Machine-learning estimates (not simulated directly).

1. NaNbO3/SrSnO3 on BaZrO3(001): an ML model of a dielectric-dependent hybrid+SOC (remark: this method failed a lab check) valence band discontinuity ΔE<sub>v</sub> (positive if higher in NaNbO<sub>3</sub>) 0.85 eV
2. β-Al0.25Ga1.75O3/β-Ga2O3 on β-Al0.5Ga1.5O3(010): an ML model of a dielectric-dependent hybrid+SOC (remark: this method failed a lab check) valence band discontinuity ΔE<sub>v</sub> (positive if higher in β-Al<sub>0.25</sub>Ga<sub>1.75</sub>O<sub>3</sub>) 0.03 eV
3. Ag<sub>0.5</sub>K<sub>0.5</sub>TaO<sub>3</sub>/PbTiO<sub>3</sub> heterojunction, coherently strained to (001)-oriented CaHf<sub>0.25</sub>Ti<sub>0.75</sub>O<sub>3</sub>: an ML model of a dielectric-dependent hybrid+SOC (remark: this method failed a lab check) valence band discontinuity ΔE<sub>v</sub> (positive if higher in K<sub>0.5</sub>Ag<sub>0.5</sub>TaO<sub>3</sub>) -0.94 eV
4. KTa0.5Nb0.5O3/PbTiO3 on Ba0.5Pb0.5TiO3(001): an ML model of a dielectric-dependent hybrid+SOC (remark: this method failed a lab check) valence band discontinuity ΔE<sub>v</sub> (positive if higher in KTa<sub>0.5</sub>Nb<sub>0.5</sub>O<sub>3</sub>) -1.12 eV
5. Bi<sub>0.5</sub>Y<sub>0.5</sub>LuO<sub>3</sub>/Ca<sub>0.5</sub>Sr<sub>0.5</sub>HfO<sub>3</sub> heterojunction, coherently strained to (001)-oriented LaScO<sub>3</sub>: an ML model of a dielectric-dependent hybrid+SOC (remark: this method failed a lab check) valence band discontinuity ΔE<sub>v</sub> (positive if higher in Y<sub>0.5</sub>Bi<sub>0.5</sub>LuO<sub>3</sub>) 1.53 eV
6. BaTiO3/Ba0.5Ca0.5SnO3 on BiScO3(001): an ML model of a dielectric-dependent hybrid+SOC (remark: this method failed a lab check) valence band discontinuity ΔE<sub>v</sub> (positive if higher in BaTiO<sub>3</sub>) 1.02 eV
7. KNb<sub>0.5</sub>Ta<sub>0.5</sub>O<sub>3</sub>/K<sub>0.5</sub>Ag<sub>0.5</sub>Ta<sub>0.25</sub>Nb<sub>0.75</sub>O<sub>3</sub> heterojunction, coherently strained to (001)-oriented PbHfSe<sub>3</sub>: an ML model of a dielectric-dependent hybrid+SOC (remark: this method failed a lab check) valence band discontinuity ΔE<sub>v</sub> (positive if higher in KTa<sub>0.5</sub>Nb<sub>0.5</sub>O<sub>3</sub>) -0.25 eV
8. PbTi<sub>0.5</sub>Sn<sub>0.5</sub>O<sub>3</sub>/BaTiO<sub>3</sub> heterojunction, coherently strained to (001)-oriented SrZr<sub>0.75</sub>Sn<sub>0.25</sub>O<sub>3</sub>: an ML model of a dielectric-dependent hybrid+SOC (remark: this method failed a lab check) valence band discontinuity ΔE<sub>v</sub> (positive if higher in PbSn<sub>0.5</sub>Ti<sub>0.5</sub>O<sub>3</sub>) 0.39 eV
9. Pb<sub>0.5</sub>Ca<sub>0.5</sub>ZrO<sub>3</sub>/Ba<sub>0.5</sub>Ca<sub>0.5</sub>Sn<sub>0.75</sub>Ti<sub>0.25</sub>O<sub>3</sub> heterojunction, coherently strained to (001)-oriented SrTiO<sub>3</sub>: an ML model of a dielectric-dependent hybrid+SOC (remark: this method failed a lab check) valence band discontinuity ΔE<sub>v</sub> (positive if higher in Ca<sub>0.5</sub>Pb<sub>0.5</sub>ZrO<sub>3</sub>) 1.73 eV
10. KNb<sub>0.5</sub>Ta<sub>0.5</sub>O<sub>3</sub>/Ca<sub>0.5</sub>Ba<sub>0.5</sub>SnO<sub>3</sub> heterojunction, coherently strained to (001)-oriented La<sub>0.5</sub>Bi<sub>0.5</sub>ScO<sub>3</sub>: an ML model of a dielectric-dependent hybrid+SOC (remark: this method failed a lab check) valence band discontinuity ΔE<sub>v</sub> (positive if higher in KTa<sub>0.5</sub>Nb<sub>0.5</sub>O<sub>3</sub>) 0.65 eV
11. Ba0.5Pb0.5ZrO3/Ba0.5Sr0.5HfO3 on AgNbO3(001): an ML model of a dielectric-dependent hybrid+SOC (remark: this method failed a lab check) valence band discontinuity ΔE<sub>v</sub> (positive if higher in Ba<sub>0.5</sub>Pb<sub>0.5</sub>ZrO<sub>3</sub>) 1.10 eV
12. PbTi<sub>0.5</sub>Sn<sub>0.5</sub>O<sub>3</sub>/NaSbO<sub>3</sub> heterojunction, coherently strained to (001)-oriented SrTiO<sub>3</sub>: an ML model of a dielectric-dependent hybrid+SOC (remark: this method failed a lab check) valence band discontinuity ΔE<sub>v</sub> (positive if higher in PbSn<sub>0.5</sub>Ti<sub>0.5</sub>O<sub>3</sub>) 1.68 eV